Machine-learning estimates, not calculations

TiO2, Mn in interstitial configuration, q = 0, rutile
functional: surrogate r2SCAN
migration barrier: 0.62 eV

C (Fd-3m), Zn(C) diffusing via V(C) with charge -1, diamond-cubic
functional: estimated r2SCAN
migration energy: 8.09 eV

Co (P63/mmc), Ca migration by the vacancy mechanism, hcp, on Co's site, paired with a vacancy of Co
functional: estimated r2SCAN
diffusion barrier: 1.3 eV

zinc-blende InP, Ni interstitial, q = 0
functional: ML-estimated r2SCAN
migration energy: 0.74 eV

wurtzite ZnO, diffusing As interstitials, q = +5
functional: estimated r2SCAN
long-range migration barrier: 1.99 eV

MgO (Fm-3m), Sb in interstitial configuration with charge +3, rock-salt
functional: ML-HSE06
long-range migration barrier: 2.26 eV

ZrO2, Zn(i)(0), monoclinic
functional: surrogate HSE06
migration barrier: 2.2 eV

CdTe (F-43m), W hopping via vacancies, zinc-blende, on Cd's site, paired with a vacancy of Cd, charge -3
functional: ML-estimated HSE06
rate-limiting migration barrier: 1.52 eV

GaP (F-43m), Pd interstitial [+2], zinc-blende
functional: ML-HSE06
migration barrier: 0.8 eV

AlN (P63mc), +4 state of the interstitial C atom, wurtzite
functional: estimated HSE06
migration enthalpy: 2.04 eV

hafnon, HfSiO4, P interstitial in the +1 charge state
functional: ML-predicted HSE06
migration barrier: 1.2 eV

GeO2 (P3121), interstitial Sb diffusion, α-quartz, charge +1
functional: ML-estimated r2SCAN
migration energy: 0.92 eV